These calculated values have been blurred a little, so none is exact

1. polar orthorhombic HfO2, F on O's site next to Sr on Hf's site: approximate HSE06 (remark: the host may rearrange around F_O–Sr_Hf(+1)) binding energy of the +1 complex 0.79 eV
2. α-Al2O3 in R-3c, Y on Al's site next to interstitial O: approximate HSE06 binding energy evaluated at mid-gap 0.98 eV
3. diamond cubic Si in Fd-3m, nearest-neighbour pair of the F_i defect and In substituting for Si: approximate HSE06 charge-neutral pair binding energy 1.92 eV
4. HfZrO4 in Pc, first-neighbour pair formed by the Hf vacancy and a single H interstitial, an ordered alloy: approximate HSE06 (remark: v_Hf can rearrange into a lower defect) reaction energy gain for v_Hf(-2) + H_i(+1) → v_Hf–H_i(-1) 1.77 eV
5. α-quartz SiO2, As at a site normally held by Si and Mg occupying one Si site side by side: approximate HSE06 (remark: As_Si–Mg_Si(-3) has rearranged away from the named sites; the host may rearrange around As_Si–Mg_Si(-3); As_Si–Mg_Si(-3) may not be converged) ε(-1/-3) above the valence band maximum 6.62 eV